monoclinic Ba3Mn4Zn3Fe3F29 (space group C2/c, #15) by ML-DFT-r2SCAN (remark: without LO-TO splitting) -> maximum zone-center phonon frequency (no LO-TO splitting) 559 cm-1
tetragonal Ir2GaAl2 (space group P4/m, #83) by ML-DFT-r2SCAN -> plasma frequency 4.38 eV
rhombohedral Mn13Pt6Sb13 (space group R3, #146) by ML-DFT-r2SCAN -> estimated band gap 0.00 eV
rhombohedral FrYTh2Sb4Rh2 (space group R-3m, #166) by ML-DFT-r2SCAN -> bulk modulus K 51.5 GPa
orthorhombic LaYIn2Ag4S8 (space group Imma, #74) by ML-DFT-r2SCAN -> heat of formation -1.01 eV/atom
a-SiO2/(La,Ta)Ox/a-HfO2 (La:Ta = 50:50 in the interlayer) by ML-DFT-r2SCAN (remark: a learned potential made the glass; this method failed a lab check; the HfO2 is largely crystalline) -> shift in threshold voltage -0.363 V
monoclinic Zn2ZrO4 (space group C2/m, #12), (40-1) facet, from the bulk band edges by ML-DFT-HSE06 -> ionisation energy 7.31 eV
non-crystalline Si10Te22S68 by ML-DFT-HSE06 (remark: a learned potential made the glass) -> estimated band gap (tail states excluded) 2.18 eV
orthorhombic NaCa2AlSe4 (space group Pmn2_1, #31) by ML-DFT-r2SCAN -> clamped-ion permittivity ε∞ computed with the r2SCAN functional 4.41
Ni4BiSb3 (space group P-6m2) by ML-DFT-r2SCAN -> estimated band gap 0.00 eV
WSi2/In2AsP(001) metal-semiconductor junction by ML-DFT-r2SCAN -> interface energy per unit area 1.86 J m-2
orthorhombic Y3AlS6 (space group Cmc2_1, #36), (110) facet by ML-DFT-r2SCAN -> ionisation energy 5.75 eV